Crystal & Symmetry & Method & Remark & Saturation magnetisation μ_0M_s [T] \\
\hline
WCoIn & I4mm, no. 107 & ML-r²SCAN & - & 0.024 \\
SmIn3Fe4Co8Sn & I4/mmm & ML-r²SCAN & 4f moments left out & 1.077 \\